ML-r²SCAN gives v_Al^0 in rhombohedral Al2Hf5N3 (R-3m, #166) (Al-rich) a defect formation energy of 3.31 eV.
ML-r²SCAN predicts that v_As^0 in orthorhombic AsCuCa2 (Cmcm, #63) (As-rich) has a defect formation energy of 3.46 eV.
ML-r²SCAN gives v_Zr^0 in tetragonal Zr8Ru3Zn (P422, #89) (Zr-rich) a defect formation energy of 2.19 eV.
ML-r²SCAN gives v_La^0 in trigonal La3Ag4Zn2Se6 (P31m, #157) (La-rich) a defect formation energy of 2.73 eV.
ML-r2SCAN+U predicts that v_Ni^0 in orthorhombic NiFe2O4 (Ima2, #46) (Ni-rich) has a defect formation energy of 3.87 eV.
ML-r²SCAN predicts that v_Rh^0 in cubic Hf4NiRh (F-43m, #216) (Rh-rich) has a defect formation energy of 3.31 eV.
ML-r2SCAN+rVV10 predicts that v_Bi^0 in monoclinic LaBi3O6 (P2_1/m, #11) (Bi-rich) has a defect formation energy of 4.75 eV.
ML-r²SCAN predicts that v_O^0 in monoclinic Cu15In9O32 (C2/m, #12) (O-rich) has a defect formation energy of 1.00 eV.